Values estimated by a neural network for materials that may not exist.

Calculations on the interface of AlP with In$_{0.375}$Al$_{0.125}$Ga$_{0.5}$As, pseudomorphic on In$_{0.3125}$Ga$_{0.6875}$P(001) with ML-HSE06 + SOC (remark: this method failed a lab check) yield a valence band offset of AlP with respect to In$_{0.375}$Al$_{0.125}$Ga$_{0.5}$As of -1.13 eV.
Calculations on ordered In$_{0.5}$Al$_{0.5}$OS$_{3}$ in Cm with ML-r²SCAN yield a B$_{0}$ of 18.7 GPa.
Calculations on β-AgI$_{3}$O$_{8}$ with ML-r²SCAN yield a clamped-ion dielectric permittivity ε(∞) of 4.34.
With ML-r2SCAN with HSE06's shift, we obtain for melt-quenched amorphous Se$_{32}$Sb$_{30}$Ge$_{25}$Hf$_{13}$ (remark: a learned potential made the glass; this method failed a lab check) an estimated Tauc optical gap of 0.74 eV.
With ML-r2SCAN+U, we obtain for MgTiV$_{2}$O$_{8}$ in P-1 (remark: without LO-TO splitting) a maximum zone-center phonon frequency (no LO-TO splitting) of 957 cm^-1.
With ML-r2SCAN+U, we obtain for AlVSiBO$_{6}$ in P2$_{1}$/c a CBM effective mass of 0.86 m₀.
With ML-r2SCAN+rVV10 with HSE06 band edges, we obtain for Pbcn W2C(010) on Cmce BaSiN2(010) (remark: this method failed a lab check) an n-type barrier height of 3.02 eV.
With ML-r²SCAN, we obtain for an IrRh electrode on a-ZrO$_{2}$ (remark: a learned potential made the glass; this method failed a lab check) a Φ$_{m}$,eff of 4.81 eV.
With ML-HSE06 + SOC, we obtain for the interface of Al$_{0.4375}$In$_{0.5625}$P with GaSb$_{0.125}$P$_{0.875}$, pseudomorphic on Al$_{0.0625}$Ga$_{0.9375}$As(001) (remark: this method failed a lab check) a valence band offset of In$_{0.5625}$Al$_{0.4375}$P with respect to GaP$_{0.875}$Sb$_{0.125}$ of -0.63 eV.
Calculations on Ar (100) [Fm-3m] on a CaP (10-10) [P-62m] substrate with ML-r2SCAN+rVV10 with HSE06 band edges yield a valence band offset of Ar with respect to CaP of -7.25 eV.
With ML-r2SCAN+rVV10, we obtain for a (111) slab of KCs$_{2}$As in Fm-3m an ionisation energy of 1.54 eV.
Calculations on MgAl$_{2}$O$_{4}$ (100) [Fd-3m] on a Cu$_{2}$CdGeTe$_{4}$ (001) [I-42m] substrate with ML-r2SCAN+rVV10 with HSE06 band edges yield a valence band offset of MgAl$_{2}$O$_{4}$ with respect to Cu$_{2}$CdGeTe$_{4}$ of -3.93 eV.
Calculations on Y2ThPd in Pnma with ML-r²SCAN yield an estimated band gap of 0.00 eV.
Calculations on a film of Rh (001) on In$_{2}$O$_{3}$ (11−20) (corundum type) with ML-r2SCAN+rVV10 (remark: this method failed a lab check) yield an interfacial work of separation of 2.14 J/m2.
Calculations on the interface of In$_{0.25}$Al$_{0.375}$Ga$_{0.375}$As with Al$_{0.375}$Ga$_{0.625}$As$_{0.6875}$Sb$_{0.3125}$, pseudomorphic on In$_{0.625}$Al$_{0.375}$P(001) with ML-HSE06 + SOC (remark: this method failed a lab check) yield a conduction band offset of Al$_{0.375}$Ga$_{0.625}$As$_{0.6875}$Sb$_{0.3125}$ with respect to In$_{0.25}$Al$_{0.375}$Ga$_{0.375}$As of 0.29 eV.
Calculations on AlAu3Sc2 in C2/m with ML-r²SCAN yield an unscreened plasma frequency of 3.38 eV.
Calculations on the (110) surface of MgHgSnS4 in Imma with ML-r²SCAN yield an ionisation energy of 6.12 eV.
With ML-r²SCAN, we obtain for a crystalline Mo$_{3}$YC$_{4}$ electrode on a-ZrO$_{2}$ (remark: a learned potential made the glass; this method failed a lab check) a Φ$_{m}$,eff of 3.74 eV.
With ML-r2SCAN+U, we obtain for TiSiAg$_{4}$O$_{6}$ in C2/c a CBM effective mass of 0.72 m₀.
Calculations on melt-quenched amorphous Al$_{0.76}$Zr$_{0.24}$O$_{1.24}$N$_{0.25}$ with ML-r2SCAN+rVV10 (remark: a learned potential made the glass) yield an energy of formation from the elements of -2.97 eV/atom.
With ML-r2SCAN+U, we obtain for Ce$_{4}$UO$_{10}$ in I4/m an estimated band gap of 0.06 eV.
Calculations on B$_{8}$Sb$_{3}$IrC$_{4}$O$_{24}$ in P-1 with ML-r2SCAN+rVV10 yield a CBM effective mass of 4.8 m₀.
With ML-r²SCAN, we obtain for Sr$_{2}$Ga$_{2}$O$_{5}$ in Imm2 an estimated band gap of 2.44 eV.
Calculations on P63/mmc Nb4AlC3(0001) on P4/nmm SnO(001) with ML-r2SCAN+rVV10 with HSE06 band edges (remark: this method failed a lab check) yield an n-type barrier height of -0.14 eV.